Approximate values from a learned model for real and hypothetical materials (not simulated directly)

When Ca1 Ce1 H2 Te2 (space group P6̄m2) is calculated with ML-DFT (r2SCAN), the hole mass is 1.2 m_e.